ML estimates for known or invented materials.

When RbNaMg2Si4O10F2 in C2/m is calculated with ML-r2SCAN meta-GGA (remark: without LO-TO splitting), the maximum zone-center phonon frequency (no LO-TO splitting) is 1119 cm-1.